monoclinic AsBa₂O₆Y (P2₁/c), neutral Va_{Y} center, yttrium-rich environment by ML-r²SCAN => defect formation energy 13.09 eV
V4CP3 (P63/mmc), (10-13) surface by ML-GGA-PBEsol => surface energy 2.46 J/m2
amorphous germanium-tellurium-selenium (37 at.% Ge, 27 at.% Te and 36 at.% Se) by ML-r2SCAN+rVV10 (remark: a learned potential made the glass) => density 4.82 g/cm³
Pt3Be on amorphous HfO2 by ML-r²SCAN (remark: a learned potential made the glass; this method failed a lab check) => effective work function 4.86 eV
(10-1) monoclinic Ca₂MnO₆Sb surface (C2/m) by ML-r2SCAN+U+rVV10 => ionization energy 5.21 eV
trigonal Te(10-10) with a cubic LaPd₃(100) overlayer by ML-r2SCAN+rVV10 with HSE06 band edges (remark: this method failed a lab check) => electron barrier 0.38 eV
monoclinic Ag₂SSnTe₃Zn (Cm), Va_{Ag} center by ML-r2SCAN+rVV10 with HSE06 band edges (remark: further charges may be stable) => transition level above valence band (0/-1) 0.04 eV
(102) tetragonal AgBaFO surface (P4/nmm), from the bulk band edges by ML-HSE06 => ionization energy 4.47 eV
tetragonal AgAlMg₂Se₄ (I-42m), silver hopping between interstitial positions, ion charge: 1, path: the easiest by ML-r2SCAN on a learned potential's paths => migration barrier 0.18 eV
C49-TiSi2 on InP(001) by ML-r²SCAN => interface energy 0.56 J/m²
amorphous gallium-silicon-tellurium-sulfur (16 at.% Ga, 6 at.% Si, 40 at.% Te and 38 at.% S) by an ML model of a learned potential => density 4.21 g/cm³
orthorhombic Al₆Mn₅Si₄Zr₄ (Pnma) by ML-r²SCAN => mean linear thermal expansion at 300 K 10.6 ppm/K